magnesium aluminum phosphide Mg3Al2P4 (P-42m)
functional: ML-r2SCAN
shear modulus of elasticity: 36.9 GPa

K3RbSc20Te8S24 (R3m)
functional: ML-r2SCAN
shear modulus of elasticity: 22.3 GPa

FrTa3P3PbN3Cl24 (Pm)
functional: ML-r²SCAN+rVV10
shear modulus of elasticity: 6.0 GPa

intermetallic LiLaNi (Pnma)
functional: ML-r2SCAN
shear modulus of elasticity: 14.2 GPa